Every entry in this file is a machine-learned estimate of what the listed functional would return, not a calculated or measured result. Some random noise has been added.

Within ML-predicted HSE06 hybrid DFT, the interstitial detachment energy (cost of moving the added interstitial far from the cluster, all species neutral) for the complex formed when one copper atom in an interstitial position joins a complex of one vacancy and three Te on adjoining lattice sites in diamond cubic Si (#227) comes to about 2.0 eV.
The incremental interstitial binding energy obtained with ML-predicted HSE06 hybrid DFT for the defect in silicon-I made by adding interstitial aluminum to the dopant-decorated vacancy Ga3V (remark: all defects neutral) is 3.43 eV.
ML-predicted HSE06 hybrid DFT predicts the pairing energy (neutral pair from neutral constituents, > 0 is attractive) for In on Ge's site next to interstitial B in zinc-blende SiGe (F-43m, an ordered alloy) to be 1.8 eV.
The table lists the ML-predicted HSE06 hybrid DFT binding energy (positive if they attract) (between neutral defects) for an interstitial zinc atom next to substitutional gallium (Zn<sub>i</sub>–Ga<sub>Ge</sub>) in diamond-cubic germanium (Fd-3m) as about 1.4 eV.
Estimated binding energy (energy cost of separating the pair) for neutral defects for the (B_i–Pd_i) defect complex in zinc-blende Si0.5Ge0.5 (an ordered alloy) (ML-predicted HSE06 hybrid DFT): about 1.58 eV.
Going by ML-predicted HSE06 hybrid DFT, the pair binding energy (neutral defects, energy released on pairing) for a pair made of aluminum at an interstitial site and a gallium-on-germanium substitution (Al_i–Ga_Ge) in zinc-blende Si0.5Ge0.5 (an ordered alloy) should be 1.7 eV.
The ML-predicted HSE06 hybrid DFT value of the complex binding energy (neutral defects, energy released on pairing) for Cd on Ge's site next to Sr on Ge's site in diamond-cubic Ge (Fd-3m) is about 1.6 eV.
For a single cobalt interstitial added to a vacancy with three Ga on neighbouring lattice sites in diamond-cubic germanium (#227), ML-predicted HSE06 hybrid DFT gives the capture energy (drop in energy on adding one neutral interstitial to the neutral cluster) as 2.62 eV.
In this work, the trapping energy (energy released when the neutral cluster binds one more neutral interstitial) for Si containing the C_i defect attached to a cluster of one Bi substituted next to a vacancy at the ML-predicted HSE06 hybrid DFT level is about 4.21 eV.
Note that the ML-predicted HSE06 hybrid DFT interstitial trapping energy (energy before capture minus energy after, neutral charge states throughout) for a dopant-vacancy complex of composition C2V in diamond-cubic Ge with silver at an interstitial site attached is 4.1 eV.
Q: What is the ML-predicted HSE06 hybrid DFT binding energy E$_b$ (positive = bound) for neutral pair from neutral constituents for Re on Ge's site next to interstitial B in diamond-cubic Ge (Fd-3m)? A: 2.56 eV.
